Properties predicted by machine learning for materials that may not exist (not simulated directly).

Calculations on S vacancy in Cd3BeS4 (space group P-43m) (in the growth that favours it most) with ML-r2SCAN with HSE06 band edges (remark: further charges may be stable) yield a defect formation enthalpy with the Fermi energy at midgap of 1.1 eV.
With ML-r2SCAN with HSE06 band edges, we obtain for the O vacancy (V_{O}) in Ca₃AlO₃P (space group P6₃/mmc) (growth conditions giving the lowest defect formation energy) (remark: further charges may be stable) a defect formation enthalpy with the Fermi energy at midgap of 1.0 eV.
Calculations on a substitutional Cr impurity at the Al site (Cr_{Al}) in ordered In₀.₂₅Al₀.₇₅P (space group P-43m) with an ML model of the study of a defect (r2SCAN, against HSE06's band edges) (remark: further charges may be stable) yield a defect formation energy for a midgap Fermi level, minimized over the allowed atomic chemical potentials of 1.6 eV.
Calculations on a substitutional As impurity at the Sn site (As_{Sn}) in SnAg₄Se₅ (space group P1) (growth conditions giving the lowest defect formation energy) with ML-r2SCAN with HSE06 band edges (remark: further charges may be stable) yield a defect formation enthalpy with the Fermi energy at midgap of 0.5 eV.
Calculations on C on O's site in KNb3O8 (space group Cmcm) (in the growth that favours it most) with ML-r2SCAN with HSE06 band edges (remark: further charges may be stable) yield a defect formation enthalpy with the Fermi energy at midgap of 2.6 eV.
With ML-r2SCAN with HSE06 band edges, we obtain for Al on Ba's site in Zr3Al2Ba3S12 (space group Ia-3d) (in the growth that favours it most) (remark: further charges may be stable) a defect formation enthalpy with the Fermi energy at midgap of 0.9 eV.
Calculations on a substitutional O impurity at the P site (O_{P}) in RuP₃ (space group P-1) (growth conditions giving the lowest defect formation energy) with ML-r2SCAN with HSE06 band edges (remark: further charges may be stable) yield a defect formation enthalpy with the Fermi energy at midgap of 2.1 eV.
Calculations on a substitutional Ni impurity at the Sn site (Ni_{Sn}) in SnIn₂MgAs₄ (space group I-42m) (growth conditions giving the lowest defect formation energy) with ML-r2SCAN+rVV10 with HSE06 band edges (remark: further charges may be stable) yield a defect formation enthalpy with the Fermi energy at midgap of 2.3 eV.
With ML-r2SCAN with HSE06 band edges, we obtain for a substitutional Al impurity at the Si site (Al_{Si}) in ZnBa₂Si₂O₇ (space group C2/c) (growth conditions giving the lowest defect formation energy) (remark: further charges may be stable) a defect formation enthalpy with the Fermi energy at midgap of 0.3 eV.
With ML-r2SCAN with HSE06 band edges, we obtain for the Sc vacancy (V_{Sc}) in NbScO₄ (space group P2/c) (growth conditions giving the lowest defect formation energy) (remark: further charges may be stable) a defect formation enthalpy with the Fermi energy at midgap of 2.6 eV.
With ML-r2SCAN with HSE06 band edges, we obtain for interstitial Ta in LaTaO4 (space group I41/a) (in the growth that favours it most) (remark: further charges may be stable) a defect formation enthalpy with the Fermi energy at midgap of 1.4 eV.
Calculations on a Nd self-interstitial (Ndᵢ) in Sc₃NdSe₆ (space group P2₁/m) (growth conditions giving the lowest defect formation energy) with ML-r2SCAN with HSE06 band edges (remark: further charges may be stable) yield a defect formation enthalpy with the Fermi energy at midgap of 1.0 eV.
With ML-r2SCAN with HSE06 band edges, we obtain for a substitutional N impurity at the O site (N_{O}) in La₂O₂Te (space group I4/mmm) (growth conditions giving the lowest defect formation energy) (remark: further charges may be stable) a defect formation enthalpy with the Fermi energy at midgap of -0.2 eV.
With an ML model of the study of a defect (r2SCAN+rVV10, against HSE06's band edges), we obtain for a substitutional P impurity at the S site (P_{S}) in Al₁₂C₅S₈ (space group I-4) (remark: further charges may be stable) a defect formation energy for a midgap Fermi level, minimized over the allowed atomic chemical potentials of 1.5 eV.
With ML-r2SCAN with HSE06 band edges, we obtain for a Ge-on-Si antisite (Ge_{Si}) in Be₂GeSiAs₄ (space group I-4) (growth conditions giving the lowest defect formation energy) (remark: further charges may be stable) a defect formation enthalpy with the Fermi energy at midgap of 0.0 eV.
Calculations on a substitutional Bi impurity at the Te site (Bi_{Te}) in ordered MgTe₀.₅Se₀.₅ (space group R3m) with an ML model of the study of a defect (r2SCAN+rVV10, against HSE06's band edges) (remark: further charges may be stable) yield a defect formation energy for a midgap Fermi level, minimized over the allowed atomic chemical potentials of 1.4 eV.